Estimated by a model fitted to DFT

film of Zr3Te (100) (I-4) on PrCd (110) (Pm-3m)
functional: surrogate r2SCAN+rVV10
interface separation energy: 2.1 J/m^2